These calculated values have been blurred a little, so none is exact

When the Si_Hf substitutional defect directly beside the N_O substitutional defect in hafnon (HfSiO4) is calculated with approximate HSE06 (remark: N_O–Si_Hf(+4) may not be converged), the energy released by the reaction N_O(+4) + Si_Hf(0) → N_O–Si_Hf(+4) is 3.57 eV. When the In_Zn substitutional defect and S at a site normally held by O on neighbouring sites in wurtzite ZnO is calculated with approximate HSE06, the neutral-state association energy is -0.91 eV. We ran approximate HSE06 on a Si_La substitution paired with Y at a La site in hexagonal La2O3 [P-3m1] (remark: Si_La–Y_La(-1) has rearranged away from the named sites; the host may rearrange around Si_La–Y_La(-1); a level of Y_La(-1) may be missing) and found that its binding energy evaluated at the conduction band's bottom is 0.29 eV. When B on Si's site next to P on Si's site in 3C-SiC is calculated with approximate HSE06, the complex binding energy with E_F at the conduction band's bottom is 0.8 eV. We ran approximate r2SCAN on Si_Hf with a neighbouring V_Hf, q = -4 in HfO2 (monoclinic) and found that its long-range migration barrier (along [1 -1 -1]) is 5.11 eV. When iron replacing a gallium atom next to a sulfur atom occupying an oxygen site in β-Ga2O3 is calculated with approximate HSE06, the binding energy, neutral complex from neutral partners is -0.41 eV. We ran approximate HSE06 on O on N's site next to P on Si's site in β-Si3N4 (remark: some electrons of O_N–P_Si(-4) may be the host's own; O_N–P_Si(-4) may not be converged) and found that its ε(-2/-4) − E_V is 5.73 eV. We ran approximate HSE06 on the Be interstitial, q = +2 in bulk 2H-MoS2 and found that its diffusion barrier (within the (0 0 1) plane) is 0.44 eV.